Estimates for ideal, clean interfaces

1. TaC (100) [Fm3̄m]/BaF₂ (111) [Fm3̄m] interface: surrogate r2SCAN+rVV10 (remark: this method failed a lab check: work of separation) W_sep 0.77 J m-2
2. V₃Ge (111) [Pm3̄n]/LiTl (100) [Pm3̄m] interface: surrogate r2SCAN+rVV10 W_sep 2.29 J m-2
3. Ba (110)–TiO2-terminated BaTiO₃ (001) (cubic perovskite type) interface: surrogate r2SCAN+rVV10 (remark: this method failed a lab check: a work of adhesion's change between two substrates) W_sep 2.33 J m-2
4. I41/amd YPO4(100) on I41/a ZrGeO4(112): surrogate r2SCAN+rVV10 W_sep 2.02 J m-2
5. MgTi₂O₅ (110) [Cmcm]/TeO₃ (011̄2) [R3̄c] interface: surrogate r2SCAN+rVV10 W_sep 1.98 J m-2
6. Ti₃AlN (100) [Pm3̄m]/YSe (100) [Fm3̄m] interface: surrogate r2SCAN+rVV10 W_sep 1.87 J m-2
7. MnAl (001) [P4/mmm]/Ag (110) [Fm3̄m] interface: surrogate r2SCAN+rVV10 W_sep 2.71 J m-2
8. P6/mmm ScB2(11-20) on Cmcm InPO4(011): surrogate r2SCAN+rVV10 (remark: this method failed a lab check: work of separation) W_sep 1.86 J m-2
9. Fm-3m InTe(100) on Pnma BaCl2(100): surrogate r2SCAN+rVV10 (remark: this method failed a lab check: work of separation) W_sep 0.26 J m-2
10. InSe (0001) [P6̄m2]/Sr₄P₂O (001) [I4/mmm] interface: surrogate r2SCAN+rVV10 W_sep 0.45 J m-2
11. MnPS₃ (001) [C2/m]/B₆P (0001) [R3̄m] interface: surrogate r2SCAN+rVV10 W_sep 1.36 J m-2
12. NiF₂ (100) [P4₂/mnm]/RbCaF₃ (110) [Pm3̄m] interface: surrogate r2SCAN+rVV10 W_sep 1.01 J m-2
13. Co (0001)–NiGe (210) (MnP type) interface: surrogate r2SCAN+rVV10 (remark: this method has passed no lab check, and failed one on pairs that react) W_sep 2.85 J m-2
14. Fm-3m Rh(111) on P4/mmm K2PtCl4(100): surrogate r2SCAN+rVV10 (remark: this method failed a lab check: work of separation) W_sep 0.46 J m-2
15. Ni₃C (011̄2) [R3̄c]/Ni₂In₃ (011̄1) [P3̄m1] interface: surrogate r2SCAN+rVV10 W_sep 3.11 J m-2
16. HfIr₃ (111) [Pm3̄m]/SrIn₂P₂ (0001) [P6₃/mmc] interface: surrogate r2SCAN+rVV10 (remark: this method failed a lab check: work of separation) W_sep 2.7 J m-2
17. ZrN (100) [Fm3̄m]/Hg₃S₂Cl₂ (100) [I2₁3] interface: surrogate r2SCAN+rVV10 (remark: this method failed a lab check: work of separation) W_sep 2.06 J m-2
18. BaNb₇O₉ (001) [P4/mmm]/TiN (100) [Fm3̄m] interface: surrogate r2SCAN+rVV10 W_sep 2.4 J m-2
19. HfRu (100) [Pm3̄m]/ZnTe (110) [F4̄3m] interface: surrogate r2SCAN+rVV10 (remark: this method failed a lab check: work of separation) W_sep 2.14 J m-2
20. Zr₃Al₃C₅ (0001) [P6₃/mmc]/ScAlN₂ (100) [Pmc2₁] [wurtzite (11-20)] interface: surrogate r2SCAN+rVV10 (remark: this method failed a lab check: work of separation) W_sep 2.5 J m-2
21. Nb₃S₄ (112̄0) [P6₃/m]/Ba₂ZnBi₂ (110) [Ibam] interface: surrogate r2SCAN+rVV10 (remark: this method failed a lab check: work of separation) W_sep 0.92 J m-2
22. ZnGeP₂ (100) [I4̄2d]/ZnO (112̄0) [P6₃mc] interface: surrogate r2SCAN+rVV10 W_sep 1.47 J m-2
23. Ru (0001)–TiO₂ (001) (brookite structure) interface: surrogate r2SCAN+rVV10 (remark: this method failed a lab check: a work of adhesion's change between two substrates) W_sep 1.53 J m-2
24. NbN (100) [Fm3̄m]/Na (110) [Im3̄m] interface: surrogate r2SCAN+rVV10 W_sep 0.72 J m-2
25. ScAl₃ (110) [Pm3̄m]/Sn (100) [I4₁/amd] interface: surrogate r2SCAN+rVV10 W_sep 1.85 J m-2
26. LaZn (110) [Pm3̄m]/Cu₃NbS₄ (110) [P4̄3m] interface: surrogate r2SCAN+rVV10 (remark: this method failed a lab check: work of separation) W_sep 1.74 J m-2
27. Bi₂Se₃ (0001) [R3̄m]/CaZn₂As₂ (0001) [P3̄m1] interface: surrogate r2SCAN+rVV10 W_sep 0.53 J m-2
28. Tm (0001) [P6₃/mmc]/SrF₂ (111) [Fm3̄m] interface: surrogate r2SCAN+rVV10 (remark: this method failed a lab check: work of separation) W_sep 0.87 J m-2
29. NiAl(110) on Nb2C(01−11) (anti-CdI2 structure): surrogate r2SCAN+rVV10 (remark: this method has passed no lab check, and failed one on pairs that react) W_sep 3.24 J m-2
30. Sc (0001)–ZnF₂ (110) (rutile type) interface: surrogate r2SCAN+rVV10 (remark: this method failed a lab check: a work of adhesion's change between two substrates) W_sep 3.04 J m-2
31. NiB (111) [Cmcm]/Rh₂P (100) [Fm3̄m] interface: surrogate r2SCAN+rVV10 W_sep 4.8 J m-2
32. P-3m1 Sb2Te(0001) on P42/mnm V8N(100): surrogate r2SCAN+rVV10 W_sep 2.64 J m-2